Properties predicted by machine learning for real and hypothetical materials (not simulated directly)

Task: estimate the ML-r²SCAN result for monoclinic K2Pb3F8 (space group C2/m).
Answer: effective hole mass for density of states calculations 7.3 m₀

Task: estimate the ML-r²SCAN result for the triclinic Tb2Ge2O7 (01-1) surface (space group P-1) (from the bulk band edges) (remark: 4f levels left out).
Answer: E_vac − E_CBM 3.09 eV